an ML model of a dielectric-dependent hybrid + SOC predicts that K0.5Na0.5NbO3/Ba0.5Sr0.5Hf0.25Sn0.75O3 on KTaO3(001) (remark: this method failed a lab check) has a valence-band edge of K₀.₅Na₀.₅NbO₃ above that of Ba₀.₅Sr₀.₅Hf₀.₂₅Sn₀.₇₅O₃ of 0.61 eV.

an ML model of a dielectric-dependent hybrid + SOC predicts that Ag₀.₅K₀.₅SbO₃/SrTiO₃, coherently strained to (001)-oriented SrTiO₃ (remark: this method failed a lab check) has a valence-band edge of K₀.₅Ag₀.₅SbO₃ above that of SrTiO₃ of 0.16 eV.

an ML model of a dielectric-dependent hybrid + SOC predicts that β-In₀.₅Al₁.₅O₃/β-Ga₂O₃, coherently strained to (−201)-oriented β-Al₀.₅Ga₁.₅O₃ (remark: this method failed a lab check) has a valence-band edge of β-Al₁.₅In₀.₅O₃ above that of β-Ga₂O₃ of 0.00 eV.

an ML model of a dielectric-dependent hybrid + SOC predicts that LaAl0.25Y0.75O3/NaSbO3 on LaAl0.5Y0.5O3(001) (remark: this method failed a lab check) has a valence-band edge of LaAl₀.₂₅Y₀.₇₅O₃ above that of NaSbO₃ of 0.60 eV.

an ML model of a dielectric-dependent hybrid + SOC gives AgTaO3/Ba0.5Pb0.5TiO3 on PbTiO3(001) (remark: this method failed a lab check) a valence-band edge of AgTaO₃ above that of Ba₀.₅Pb₀.₅TiO₃ of -0.40 eV.

an ML model of a dielectric-dependent hybrid + SOC predicts that Pb₀.₅Sr₀.₅HfO₃/BaSnO₃, coherently strained to (001)-oriented K₀.₅Na₀.₅TaO₃ (remark: this method failed a lab check) has a valence-band edge of Sr₀.₅Pb₀.₅HfO₃ above that of BaSnO₃ of 1.52 eV.

an ML model of a dielectric-dependent hybrid + SOC gives PbTiO₃/AgNb₀.₅Ta₀.₅O₃, coherently strained to (001)-oriented LaAl₀.₅Ga₀.₅O₃ (remark: this method failed a lab check) a valence-band edge of PbTiO₃ above that of AgTa₀.₅Nb₀.₅O₃ of 0.39 eV.

an ML model of a dielectric-dependent hybrid + SOC gives β-Ga₀.₅Al₁.₅O₃/β-Al₀.₂₅In₀.₂₅Ga₁.₅O₃, coherently strained to (010)-oriented β-Ga₂O₃ (remark: this method failed a lab check) a valence-band edge of β-Al₁.₅Ga₀.₅O₃ above that of β-Al₀.₂₅In₀.₂₅Ga₁.₅O₃ of -0.14 eV.